# Output of a DFT surrogate

- Al$_2$CrGa$_2$Sb$_3$ (10$\bar{1}$) (space group Pm): ML-r²SCAN surface energy 0.6 J/m2
- Ag$_{16}$Cd$_8$ZrSi$_7$S$_{32}$ (010) (space group Cm): ML-r²SCAN+rVV10 surface energy 0.6 J/m2
- Cu$_2$TaO$_3$ (100) (space group P2): ML-r²SCAN surface energy 0.7 J/m2
- KDySiO$_4$ (211) (space group Pnma): ML-r²SCAN surface energy 1.1 J/m2
- WAg2 (space group Cmcm), (010) surface: ML-r²SCAN surface energy 1.0 J/m2
- CsSrCoF6 (space group Imma), (121) surface: ML-r²SCAN surface energy 0.4 J/m2
- Pt$_2$B (110) (space group Immm): ML-r²SCAN surface energy 1.4 J/m2
- Rb2CoSnTe4 (space group I-42m), (310) surface: ML-r²SCAN surface energy 0.2 J/m2
- Zn12MoIr3F4 (space group P21/c), (10-1) surface: ML-r²SCAN surface energy 0.7 J/m2
- O$_2$Ni$_3$Al (01$\bar{1}$2) (space group R$\bar{3}$m): ML-r²SCAN surface energy 1.3 J/m2
- YTaSn (space group P4/nmm), (001) surface: ML-r²SCAN surface energy 0.8 J/m2
- Co$_{19}$Sn$_{16}$ (010) (space group P1): ML-r²SCAN surface energy 1.1 J/m2
- La2NbZn (space group Fm-3m), (331) surface: ML-r²SCAN surface energy 0.9 J/m2
- FeBi7Ir5Pt21 (space group Pm), (201) surface: ML-r²SCAN+rVV10 surface energy 1.5 J/m2
- LiAu$_3$Ge (100) (space group P4/nmm): ML-r²SCAN surface energy 0.6 J/m2
- PuV$_3$BMoC$_2$ (0001) (space group P3m1): ML-r²SCAN surface energy 2.3 J/m2